Surrogate-model predictions

With estimated HSE06, we obtain for Ga on Si's site next to Lu on Si's site in 4H-SiC (remark: shallow levels aren't counted) a transition level for -1/-2 relative to the VBM of 1.44 eV.
With surrogate HSE06, we obtain for Ga on Al's site next to Sc on Al's site in α-Al2O3 (R-3c) (remark: shallow levels aren't counted) a position of the +1/0 level above the VBM of 0.28 eV.
With surrogate HSE06, we obtain for B on Hf's site next to Sr on Hf's site in monoclinic HfO2 (remark: shallow levels aren't counted) a position of the -1/-3 level above the VBM of 2 eV.